Surrogate-model predictions

Rh(001) in contact with TiSi-terminated Mn5Si3-type Ti5Si3(10−11); ML-r2SCAN+rVV10 (remark: this method has passed no lab check, and failed one on pairs that react); reversible work per unit area to separate the interface into two free surfaces 5.57 J/m^2